Estimates for ideal, clean interfaces

[estimated r²SCAN+rVV10] Pm-3m Pd3Sn(100) on R-3m PtTe(0001): work of separation = 2.02 J/m^2
[estimated r²SCAN+rVV10] film of tetragonal Mo3B2(110) on hexagonal Ru(10-10): work of separation = 6.09 J/m^2
[estimated r²SCAN+rVV10] ZrSi2(001) (C49 structure) with an Ir(111) overlayer (remark: this method has passed no lab check, and failed one on pairs that react): work of separation = 4.33 J/m^2
[estimated r²SCAN+rVV10] film of cubic V3Sb(111) on trigonal NiTe2(0001): work of separation = 2.72 J/m^2
[estimated r²SCAN+rVV10] film of SiC(100) (F-43m) on cubic KCl(110): work of separation = 0.6 J/m^2
[estimated r²SCAN+rVV10] film of rhombohedral PtTe(0001) on β-W(111): work of separation = 2.97 J/m^2
[estimated r²SCAN+rVV10] Pm-3m NbRh3(100) on Cmc21 Bi2GeO5(100) (remark: this method failed a lab check: work of separation): work of separation = 3.01 J/m^2
[estimated r²SCAN+rVV10] film of cubic Nb3Ge(100) on cubic TaN(100): work of separation = 3.07 J/m^2